Estimated by a model fitted to DFT

HfB2 (11-20) on top of NdCd (100) / ML-estimated r2SCAN+rVV10 / work of separation 3.5 J/m²
R-3m RbTbSe2(10-14) on P-3m1 SrMg2Bi2(0001) / ML-estimated r2SCAN+rVV10 / work of separation 0.7 J/m²
P63/mmc Zr(10-10) on Fdd2 Sr3As4(010) / ML-estimated r2SCAN+rVV10 (remark: this method failed a lab check: work of separation) / work of separation 2.4 J/m²
LuNbO4 (010) on top of SiO2 (110) (I-42d) / ML-estimated r2SCAN+rVV10 / work of separation 2.3 J/m²
F-43m NiMnSb(100) on I4/mmm SnF4(001) / ML-estimated r2SCAN+rVV10 (remark: this method failed a lab check: work of separation) / work of separation 1.5 J/m²
Bi3Se4 (0001) on top of MgBe2N2 (0001) / ML-estimated r2SCAN+rVV10 (remark: this method failed a lab check: work of separation) / work of separation 0.3 J/m²
CaPtO3 (010) on top of Ca2PI (0001) / ML-estimated r2SCAN+rVV10 / work of separation 1.8 J/m²
Al3Sc (111) on a Pd-ended PdCoO2 (0001) substrate / ML-estimated r2SCAN+rVV10 (remark: this method has passed no lab check, and failed one on pairs that react) / work of separation 5.2 J/m²
Sb2Te (0001) on top of Zr3Al3C5 (0001) / ML-estimated r2SCAN+rVV10 / work of separation 1.3 J/m²
ZrB2 (10-11) on top of VIr3 (111) / ML-estimated r2SCAN+rVV10 / work of separation 4.8 J/m²
VTc (110) on top of Pd2Si (11-21) / ML-estimated r2SCAN+rVV10 / work of separation 4 J/m²
Pt2Si3 (0001) on top of YB4 (110) / ML-estimated r2SCAN+rVV10 / work of separation 3.4 J/m²
NiSi3P4 (102) on top of K3OI (110) / ML-estimated r2SCAN+rVV10 / work of separation 0.4 J/m²
IrGe4 (10-11) on top of hexagonal La (0001) / ML-estimated r2SCAN+rVV10 / work of separation 2.8 J/m²
Fe3Al (111) on top of hexagonal NbN (10-10) / ML-estimated r2SCAN+rVV10 / work of separation 3.5 J/m²
Bi2O2Te (103) on top of CaBr2 (010) / ML-estimated r2SCAN+rVV10 / work of separation 0.3 J/m²
Cr2O3 (01-12) on top of NdAlO3 (10-14) / ML-estimated r2SCAN+rVV10 / work of separation 1.9 J/m²
Sb2Te (0001) on top of Sr (0001) / ML-estimated r2SCAN+rVV10 / work of separation 1.6 J/m²
Na2PtO2 (011) on top of AlN (0001)B / ML-estimated r2SCAN+rVV10 / work of separation 2.2 J/m²
P63/mmc Ta2AlC(0001) on Pnma Co2Si(001) / ML-estimated r2SCAN+rVV10 / work of separation 5 J/m²
CuAu (101) on top of TaN (11-20) (P-62m) / ML-estimated r2SCAN+rVV10 / work of separation 1.9 J/m²
I4/mmm Mn2Au(103) on I4/mcm Ta2B(211) / ML-estimated r2SCAN+rVV10 / work of separation 3.6 J/m²
cubic La (111) on top of Tc (10-11) / ML-estimated r2SCAN+rVV10 / work of separation 3.5 J/m²
Cmmm Nb5B6(010) on Pnma Pt2Ge3(001) / ML-estimated r2SCAN+rVV10 / work of separation 3.6 J/m²
KYS2 (0001) on top of BaAgP (0001) / ML-estimated r2SCAN+rVV10 / work of separation 1.3 J/m²
rhombohedral CuAlO2 (01-12) on top of NaO (10-10) / ML-estimated r2SCAN+rVV10 / work of separation 1.6 J/m²
In (001) on top of Co2MnSi (111) / ML-estimated r2SCAN+rVV10 / work of separation 2.8 J/m²
P63/mmc CuAlO2(10-10) on I-42m Cu2CdGeSe4(001) / ML-estimated r2SCAN+rVV10 / work of separation 0.4 J/m²
P63/mcm Hf5Si3(10-11) on P63/mmc Be(0001) / ML-estimated r2SCAN+rVV10 / work of separation 2.9 J/m²
Fe3C (110) on top of ScSe (100) / ML-estimated r2SCAN+rVV10 / work of separation 2.1 J/m²
Fm-3m BaF2(110) on R-3m CsICl2(01-12) / ML-estimated r2SCAN+rVV10 / work of separation 0.2 J/m²
LaRu2 (111) on top of LaRh2 (111) / ML-estimated r2SCAN+rVV10 / work of separation 3.3 J/m²